ML estimates for materials that may not exist (not calculations):

Compound, Symmetry, Case, Method, Remark, Result
Hf6N6O6Te(13-41) surface, "R-3, no. 148", -, ML-r²SCAN, -, ionization potential 5.3 eV
"GaAs0.625P0.375/In0.0625Al0.9375P heterojunction, (110) orientation, at the in-plane lattice constant of AlAs0.125P0.875", -, -, ML-HSE06 with spin–orbit coupling, this method failed a lab check, hole barrier from the first layer into the second 1.0 eV
Ba4Li2O10, "P21/c, no. 14", "vacancy-mediated Li self-diffusion, ion charge: 2, path: the easiest", ML-HSE06 on a learned potential's paths, -, migration barrier 0.9 eV
Si7H4N2F2, P42/m, -, ML-HSE, -, predicted band gap 2.9 eV
La27MnIr17, P1, (100) surface, ML-r²SCAN, -, surface energy 0.8 J/m²
Al3BCaO7(010) surface, "Aea2, no. 41", -, ML-r²SCAN+U, -, ionization potential 6.6 eV
Cu2O(111)/Pt(111) interface, -, -, ML-r²SCAN+rVV10, this method failed a lab check, work of separation 2.1 J/m²
"In0.3125Al0.5625Ga0.125As/Zn0.3125Mg0.6875S heterojunction, (001) orientation, at the in-plane lattice constant of GaAs", -, -, ML-HSE06 with spin–orbit coupling, this method failed a lab check, hole barrier from the first layer into the second 2.1 eV
C10H10ClFK2OS, "P-1, no. 2", -, ML-r²SCAN+rVV10, -, mean electron mass 5 electron masses
Ba8La2Mg, "F222, no. 22", -, ML-r²SCAN, -, bulk modulus 11 GPa
amorphous SiO2/HfO2 gate stack with 75% Gd–25% Tc oxide dipole layer, -, -, ML-r²SCAN, a learned potential made the glass; this method failed a lab check; the HfO2 is largely crystalline, threshold shift -0.37 V
face-centered cubic Ag(100)/cubic AlAs(100) interface, -, -, ML-r²SCAN+rVV10, this method failed a lab check, work of separation 1.4 J/m²
CaHI (calcium hydride iodide), "P4/nmm, no. 129", -, ML-r²SCAN, without LO-TO splitting, top optical phonon 973 cm⁻¹
amorphous Ge44In12Sc37Se7, -, -, ML-r²SCAN with HSE06's shift, a learned potential made the glass; this method failed a lab check, predicted Tauc gap 1.7 eV
C9H9CuNO2S, "P-1, no. 2", -, ML-r²SCANh, -, electronic permittivity 3.2
SrMg2BiSb, P3m1, (10-13) surface, ML-r²SCAN+rVV10, -, surface energy 0.7 J/m²
amorphous 53SiO2-27GeO2-20TiO2 (mol%), -, -, ML-r²SCAN+rVV10, a learned potential made the glass, formation energy -2.7 eV/atom
"In0.4375Ga0.5625As/In0.875Ga0.125As heterojunction, (001) orientation, at the in-plane lattice constant of In0.375Al0.625As", -, -, ML-HSE06 with spin–orbit coupling, this method failed a lab check, electron barrier from the first layer into the second -0.2 eV
AlRuS2, "I-42d, no. 122", -, "ML-r²SCAN, quasi-harmonic to first order", -, mean linear thermal expansion at 300 K by r2SCAN 6 10⁻⁶/K
BaB2O4 (barium metaborate), "Cmc21, no. 36", -, ML-r²SCAN, -, static permittivity 9
amorphous 52.4HfO2-35.3GeO2-7Al2O3-5.3SiO2 (mol%), -, -, ML-r²SCAN with HSE06's shift, a learned potential made the glass; this method failed a lab check, predicted Tauc gap 5.3 eV
"β-Al0.5In0.25Ga1.25O3/β-Al1.25Ga0.75O3 heterojunction, (001) orientation, at the in-plane lattice constant of β-Al0.5Ga1.5O3", -, -, an ML model of a dielectric-dependent hybrid with spin–orbit coupling, this method failed a lab check, hole barrier from the first layer into the second 0.3 eV
amorphous As27Se6Sb3Te64, -, -, ML-r²SCAN+rVV10, a learned potential made the glass, density 5.5 g/cm³
CaSiO3 (monocalcium silicate), "Cmcm, no. 63", for T = 300 K, ML-r²SCAN, -, isotopically pure lattice thermal conductivity 12 W/(m K)
"amorphous ZrO2 with a crystalline Hf3ScN4 metal gate, interfacial oxygen 2 nm⁻²", -, -, ML-r²SCAN, a learned potential made the glass, unrelaxed work of separation 4.7 J/m²
GeOSe, "C2/m, no. 12", for T = 300 K, ML-r²SCAN, -, isotopically pure lattice thermal conductivity 8 W/(m K)
GeO6Sr3Zn, "C2/c, no. 15", "V_Zn^{0}, Zn-rich regime", ML-r²SCAN+U, -, defect formation energy 5.3 eV
AuBa3N, "P21/m, no. 11", -, ML-r²SCAN, -, resistivity at 300 K 150 μΩ cm
H34C32O7, P21, Fe on C's site, ML-HSE, further charges may be stable, transition level above valence band (0/-1) 2.9 eV
Imm2 Cu2SnTe3(010) on Fm-3m ScSb(100), -, -, ML-r²SCAN+rVV10, this method failed a lab check, work of separation 0.6 J/m²
Al6Cu6In(110) surface, "Immm, no. 71", -, ML-r²SCAN, -, work function 4.4 eV
Zr2Cu9Pd, P4/mmm, -, ML-r²SCAN, -, predicted band gap 0.0 eV